| compound | space group | theory | hole effective mass [mₑ] |
|---|---|---|---|
| BaPb3Br4F4 | P4mm | ML-r2SCAN | 1.91 |
| Sr3O6Se | Cmc2_1, no. 36 | ML-r2SCAN | 2.66 |
| Rb4O5Bi2 | Ccce, no. 68 | ML-r2SCAN | 8.1 |
| Li2SiH6 | P4_2/mnm, no. 136 | ML-r2SCAN | 0.94 |